Machine-learning estimates, not calculations

Calculations on the NiSb (10-10) [P6_3/mmc]/Ca2Sn (001) [Pnma] interface with ML-r2SCAN+rVV10 (remark: this method failed a lab check: work of separation) yield a work of separation per unit area of 1.45 J m-2.

With ML-r2SCAN+rVV10, we obtain for the Xe (111) [Fm-3m]/MnO (100) [Fm-3m] interface a work of separation per unit area of 0.3 J m-2.